Surrogate-model predictions

ML-estimated HSE06 gives a H_i interstitial beside a Mo_In substitution in CuAu-I ordered InGaAs2 (an ordered alloy) a binding energy at E_F = the conduction band's bottom of 0.4 eV.

surrogate HSE06 gives substitutional S on the O sublattice next to a F atom at an interstitial site in quartz-type GeO2 a binding energy for S_O(+2) + F_i(+1) → S_O–F_i(+3) of 2.37 eV.

surrogate HSE06 gives a Sr_Hf substitution beside Al on the Zr site in Hf0.5Zr0.5O2 in hafnia's polar orthorhombic form, with Hf and Zr in alternate (001) planes a binding energy (positive if they attract) (Al_Zr(0) + Sr_Hf(+1) → Al_Zr–Sr_Hf(+1)) of 1.39 eV.

estimated HSE06 predicts that a complex of interstitial Cr and interstitial Cu in cuprite (Cu2O) has a charge-conserving binding energy for Cr_i(0) + Cu_i(0) → Cr_i–Cu_i(0) of 1.09 eV.

ML-predicted HSE06 predicts that the Ag_Si-Sb_Si pair in diamond cubic Si (space group Fd-3m) has a binding energy evaluated at the conduction band's bottom of 1.09 eV.

ML-predicted HSE06 gives Hf at a site normally held by Zr as a nearest neighbour of a single Mo atom replacing Zr in zircon-type ZrSiO4 a fixed-charge binding energy for Hf_Zr(0) + Mo_Zr(-1) → Hf_Zr–Mo_Zr(-1) of 0.09 eV.

ML-estimated HSE06 gives a complex of calcium substituting for indium and lithium in place of one indium atom in bixbyite In2O3 a pair binding energy (Ca_In(0) + Li_In(+1) → Ca_In–Li_In(+1)) of 1.4 eV.

estimated HSE06 gives C on the O sublattice paired with Re at a site normally held by Si at nearest-neighbour distance in alpha-quartz SiO2 (space group P3221) a binding energy (attraction positive) for C_O(0) + Re_Si(0) → C_O–Re_Si(0) of 3.24 eV.

ML-predicted HSE06 predicts that the O_C-Cr_i pair in diamond has a binding energy of the -1 complex of 5.66 eV.

ML-estimated HSE06 gives the F_O-Fe_Ti complex in tetragonal SrTiO3 (space group I4/mcm) a neutral binding energy of 2.59 eV.

ML-HSE06 predicts that Li on Si's site next to Lu on Si's site in Si2N2O (space group Cmc21) has a binding energy (positive if they attract) (Li_Si(+1) + Lu_Si(+1) → Li_Si–Lu_Si(+2)) of 1.37 eV.

estimated HSE06 predicts that the 1NN complex of an interstitial O atom with Be on the Al sublattice in α-Al2O3 (space group R-3c) has a neutral binding energy of 1.6 eV.

ML-HSE06 predicts that one As atom in place of a host O atom paired with Ga at a site normally held by Zn at nearest-neighbour distance in wurtzite ZnO has a binding energy (positive if they attract) (As_O(-1) + Ga_Zn(+1) → As_O–Ga_Zn(0)) of 0.9 eV.

ML-estimated HSE06 predicts that an empty B lattice site with an interstitial Co atom as its nearest neighbour in BN (space group F-43m) has a binding energy of the complex formed via v_B(-3) + Co_i(+1) → v_B–Co_i(-2) of 5.19 eV.

ML-estimated HSE06 gives Mo occupying one Ga site paired with Co at an interstitial site at nearest-neighbour distance in zinc-blende GaP a pair binding energy at total charge 0 of 0.93 eV.

estimated HSE06 gives the 1NN complex of an interstitial F atom with interstitial Cl in baddeleyite (ZrO2) a binding energy of the neutral pair of 1.85 eV.

ML-estimated HSE06 gives the nearest-neighbour configuration of the Fe interstitial and substitutional C on the N site in alpha-GaN a binding energy (positive if they attract) (C_N(0) + Fe_i(+2) → C_N–Fe_i(+2)) of 1.81 eV.

ML-estimated HSE06 gives a complex of substitutional I on the O site and substitutional Zn on the Ga site at nearest-neighbour separation in monoclinic Ga2O3 a binding energy in the neutral charge state of 4.15 eV.

ML-HSE06 gives substitutional La on the Zn site as a nearest neighbour of Mg substituting for In in InGaZnO4 (space group P2/m) (an ordered alloy) an association energy for La_Zn(+1) + Mg_In(0) → La_Zn–Mg_In(+1) of 0.18 eV.

ML-predicted HSE06 predicts that the 1NN complex of substitutional Ta on the Sn site with one As atom in place of a host O atom in rutile SnO2 (space group P42/mnm) has a stabilization energy of the pair in As_O(0) + Ta_Sn(+1) → As_O–Ta_Sn(+1) of 0.19 eV.

estimated HSE06 predicts that one O atom in an interstitial position as a nearest neighbour of the S_Ge substitutional defect in alpha-Ge has a binding energy in the neutral charge state of 0.62 eV.

estimated HSE06 gives the Cd_Ga-V_Ga pair in zinc-blende GaAs a defect-pair binding energy for Cd_Ga(-1) + v_Ga(-2) → Cd_Ga–v_Ga(-3) of -0.26 eV.

ML-predicted HSE06 predicts that a single Cr interstitial next to substitutional Zn on the W site in 2H-WS2 (space group P63/mmc) has a binding energy of the neutral pair of 3.54 eV.

surrogate HSE06 predicts that Ti on the Mg sublattice and a single Al atom replacing Mg side by side in rock-salt MgO has a neutral complex dissociation energy of 0.14 eV.